compound; symmetry; case; theory; τ_median of heat-conducting phonons [ps]
BaCaFe(PO4)2; Cmc21; at 300 K; ML-r2SCAN+U; 5.8